Values estimated by a neural network for possibly hypothetical materials:

When CsPaCl5 (No. 15) is calculated with ML-r²SCAN+rVV10 (remark: without LO-TO splitting), the top zone-centre optical mode is 308 cm-1.
We ran ML-DFT-HSE06 on the (1 0 0) face of BaEr2ZnO5 (No. 62) (from the bulk band edges) (remark: 4f levels left out) and found that its valence band maximum below the vacuum level is 5.1 eV.
When glassy Al-Si-La-O-N (cation ratio Al:Si:La = 40:36:24, N/(N+O) = 0.36) is calculated with ML-DFT-r2SCAN (remark: a learned potential made the glass), the energy of formation per atom is -2.5 eV per atom.
When YNi5 on top of GaAs (001) is calculated with ML-r²SCAN with HSE06 band edges (remark: this method failed a lab check), the Ec − EF at the interface is 0.5 eV.